Y$_{2}$Fe$_{3}$Ni$_{3}$B$_{2}$ in C2/m by ML-DFT (r2SCAN) -> v$_{t}$ 3.2 km/s
BaSrAgZn in F$\bar{4}$3m by ML-DFT (r2SCAN) -> v$_{t}$ 1.6 km/s
Mo$_{5}$O$_{4}$(BO$_{3}$)$_{2}$ in P2$_{1}$2$_{1}$2 by ML-r²SCAN+U -> v$_{t}$ 3.2 km/s
In2Ni3Al in R-3m by ML-DFT (r2SCAN) -> v$_{t}$ 2.9 km/s
Ti$_{3}$TlB in Pm$\bar{3}$m by ML-DFT (r2SCAN) -> v$_{t}$ 3.6 km/s
Ti2SeSi2 in P4/mbm by ML-DFT (r2SCAN) -> v$_{t}$ 4.0 km/s
YGaGe in Cmcm by ML-DFT (r2SCAN) -> v$_{t}$ 2.8 km/s
Gd$_{3}$AsO$_{7}$ in Pnma by ML-DFT (r2SCAN) -> v$_{t}$ 3.2 km/s
NbV2CrFePd5 in P-3m1 by ML-DFT (r2SCAN) -> v$_{t}$ 2.7 km/s
Cd$_{7}$InSb$_{2}$O$_{2}$ in I4/mmm by ML-r²SCAN+rVV10 -> v$_{t}$ 1.7 km/s
Ta$_{2}$Mn$_{3}$Co in R$\bar{3}$m by ML-DFT (r2SCAN) -> v$_{t}$ 3.2 km/s
Y$_{3}$ScO in P6$_{3}$/mmc by ML-DFT (r2SCAN) -> v$_{t}$ 3.0 km/s
Mg$_{2}$P$_{2}$Te$_{6}$ in C2/m by ML-r²SCAN+rVV10 -> v$_{t}$ 1.7 km/s
Al2AgN in P-1 by ML-DFT (r2SCAN) -> v$_{t}$ 3.3 km/s
In$_{8}$PbW$_{3}$IN$_{6}$ in P$\bar{3}$m1 by ML-DFT (r2SCAN) -> v$_{t}$ 1.9 km/s
KDyTe2Se6 in P-1 by ML-r²SCAN+rVV10 -> v$_{t}$ 1.7 km/s
Pa2CuF12 in P-1 by ML-r²SCAN+rVV10 -> v$_{t}$ 1.7 km/s
Tb$_{3}$Pd$_{7}$O$_{4}$ in C2/m by ML-DFT (r2SCAN) -> v$_{t}$ 2.1 km/s
TmTi$_{2}$Pd$_{9}$ in P4/mmm by ML-DFT (r2SCAN) -> v$_{t}$ 2.8 km/s
BaSrAl2O8 in P-3 by ML-r²SCAN+U -> v$_{t}$ 3.0 km/s
TiPdPtCu in I$\bar{4}$m2 by ML-DFT (r2SCAN) -> v$_{t}$ 2.6 km/s
Ti$_{3}$Mn$_{29}$Al$_{7}$Fe$_{21}$ in Cm by ML-DFT (r2SCAN) -> v$_{t}$ 3.3 km/s
Ta$_{13}$Ti$_{3}$Al$_{4}$Hg$_{4}$Pt in P1 by ML-DFT (r2SCAN) -> v$_{t}$ 2.1 km/s
PtScIn$_{6}$ in P4/mmm by ML-DFT (r2SCAN) -> v$_{t}$ 1.6 km/s
Al$_{2}$P$_{4}$O$_{13}$ in C222$_{1}$ by ML-DFT (r2SCAN) -> v$_{t}$ 4.1 km/s
Ca$_{5}$LiPt$_{2}$ in I4/mcm by ML-DFT (r2SCAN) -> v$_{t}$ 1.9 km/s
IrRh$_{2}$Ga$_{8}$ in Immm by ML-DFT (r2SCAN) -> v$_{t}$ 2.3 km/s
La$_{4}$CuCr$_{3}$S$_{12}$ in P2/c by ML-DFT (r2SCAN) -> v$_{t}$ 2.6 km/s
Ti$_{4}$Ta$_{4}$W$_{3}$ in C2/m by ML-DFT (r2SCAN) -> v$_{t}$ 2.3 km/s
Ag2Cu3O6 in P-6m2 by ML-DFT (r2SCAN) -> v$_{t}$ 2.1 km/s
Ba3MnSe2SO in Cc by ML-r²SCAN+rVV10 -> v$_{t}$ 2.1 km/s
Sr$_{5}$AgPt$_{4}$ in P4/mmm by ML-DFT (r2SCAN) -> v$_{t}$ 1.7 km/s